1. amorphous Si62Ta38 oxynitride with 30% N: ML-hybrid DFT (HSE06) (remark: a learned potential made the glass) predicted bandgap energy with band tails included 3.34 eV
2. GaPSe2O2 (C2), (10-1) surface: ML-r2SCAN+rVV10 specific surface energy 0.51 J m-2
3. VN(100)/monolayer WSSe (Se side down): ML-r2SCAN+rVV10 with HSE06 band edges (remark: this method failed a lab check) Schottky barrier height for electrons 0.57 eV
4. Sr4Nb2O9 (P6_3/m, hexagonal), strontium diffusion via vacancies, ion charge: 2, path: the easiest: ML-r2SCAN on a learned potential's paths diffusion energy barrier 0.98 eV